Output of a DFT surrogate for real and hypothetical materials (not simulated directly)

| Crystal | Symmetry | Case | Theory | Remark | (0/−) CTL above the VBM [eV] |
|---|---|---|---|---|---|
| Bi2Ge3O9 | P63/m | C replacing Bi (CBi) | ML-r²SCAN with HSE06 band edges | further charges may be stable | 2.3 |
| Be5CaP4 | P2/m | Be monovacancy (VBe) | ML-r²SCAN with HSE06 band edges | further charges may be stable | 0.0 |
| BaTeS3 | Pnma | N replacing S (NS) | ML-DD-RSH-CAM | further charges may be stable | 1.5 |
| zirconium(IV) silicate | P-1 | La replacing Zr (LaZr) | ML-r²SCAN | further charges may be stable | 1.0 |
| AlGaO3 | Pna21 | Mg replacing Al (MgAl) | ML-HSE06 | further charges may be stable | 1.1 |
| Ba2MgC6O6N6 | R-3 | Co on Mg's site | ML-r²SCAN with HSE06 band edges | further charges may be stable | 4.9 |
| half-Heusler RhZrSb | - | Ti replacing Sb (TiSb) | ML-HSE06 | further charges may be stable | 0.1 |
| AlZnAsSe | R3m | Se monovacancy (VSe) | ML-DD-RSH-CAM | further charges may be stable | 2.2 |